# Approximate values from a learned model

orthorhombic Sr₂Si(001)/hexagonal SrCuAs(10-10) heterointerface / ML-r²SCAN+rVV10 with HSE06 band edges / band offset VBM(film) − VBM(substrate) -0.31 eV
orthorhombic LaScO₃(001)/rhombohedral KLaO₂(10-14) heterointerface, coincidence cell 2 / ML-r²SCAN+rVV10 with HSE06 band edges / band offset VBM(film) − VBM(substrate) -0.39 eV
cubic Cs₂PtCl₆(100)/tetragonal CuInS₂(103) heterointerface / ML-r²SCAN+rVV10 with HSE06 band edges / band offset VBM(film) − VBM(substrate) -1.59 eV
tetragonal AgInSe₂(103)/orthorhombic Ba₂ZnSb₂(110) heterointerface / ML-r²SCAN+rVV10 with HSE06 band edges / band offset VBM(film) − VBM(substrate) -0.98 eV
HfO₂(001) [Pbca]/orthorhombic MgTi₂O₅(001) heterointerface, coincidence cell 3 / ML-r²SCAN+rVV10 with HSE06 band edges / band offset VBM(film) − VBM(substrate) -0.23 eV
monoclinic AlGa₃N₄(010) [wurtzite (11-20)]/rhombohedral TeO₃(0001) heterointerface / ML-r²SCAN+rVV10 with HSE06 band edges / band offset VBM(film) − VBM(substrate) 1.74 eV
R-3m RbTmO2(0001) on R3m GeTe(11-20) / ML-r²SCAN+rVV10 with HSE06 band edges (remark: 4f levels left out) / band offset VBM(film) − VBM(substrate) -0.17 eV
cubic BaO(100)/tetragonal CaHI(001) heterointerface / ML-r²SCAN+rVV10 with HSE06 band edges / band offset VBM(film) − VBM(substrate) 2.42 eV
cubic SrTiO₃(100)/cubic CdTe(100) heterointerface / ML-r²SCAN+rVV10 with HSE06 band edges / band offset VBM(film) − VBM(substrate) -2.41 eV
HfO₂(110) [Pca2₁]/cubic HfO₂(111) heterointerface / ML-r²SCAN+rVV10 with HSE06 band edges / band offset VBM(film) − VBM(substrate) -0.34 eV
orthorhombic InS(010)/tetragonal TeO₂(110) heterointerface / ML-r²SCAN+rVV10 with HSE06 band edges / band offset VBM(film) − VBM(substrate) 0.70 eV
orthorhombic Te₂SO₇(010)/cubic ZnAl₂S₄(110) heterointerface / ML-r²SCAN+rVV10 with HSE06 band edges / band offset VBM(film) − VBM(substrate) -2.90 eV
tetragonal Ba₂ZrO₄(001)/tetragonal AlGaAs₂(112) [zincblende (110)] heterointerface / ML-r²SCAN+rVV10 with HSE06 band edges / band offset VBM(film) − VBM(substrate) -1.87 eV
cubic BP(110)/monoclinic HfO₂(10-1) heterointerface / ML-r²SCAN+rVV10 with HSE06 band edges / band offset VBM(film) − VBM(substrate) 3.11 eV
cubic LaN(100)/cubic Si(100) heterointerface, coincidence cell 2 / ML-r²SCAN+rVV10 with HSE06 band edges / band offset VBM(film) − VBM(substrate) -0.53 eV
Fm-3m AgCl(100) on P4/nmm Ba2OTe(001) / ML-r²SCAN+rVV10 with HSE06 band edges / band offset VBM(film) − VBM(substrate) -0.49 eV